Approximate values from a learned model for possibly hypothetical materials (not calculations)

Q: What does ML-r²SCAN+rVV10 give for 60SnO2-22GeO2-18ZnO glass (mol%) (remark: a learned potential made the glass)?
A: The formation energy is -1.70 eV/atom.

Task: estimate the ML-r²SCAN+rVV10 result for Ge40Sb14Te32Se14 glass (remark: a learned potential made the glass).
Answer: formation energy 0.03 eV/atom